Machine-learning estimates, not calculations

With ML-estimated HSE06, we obtain for a complex of one W atom in place of a host Hf atom and Si occupying one O site at nearest-neighbour separation in polar orthorhombic HfO2 a charge-conserving binding energy for Si_O(-2) + W_Hf(0) → Si_O–W_Hf(-2) of 1.23 eV.
Calculations on the Cu_Al-V_Al pair in zinc-blende AlAs [F-43m] with ML-estimated HSE06 (remark: shallow levels aren't counted) yield a +1/0 level, VBM-referenced of 0.11 eV.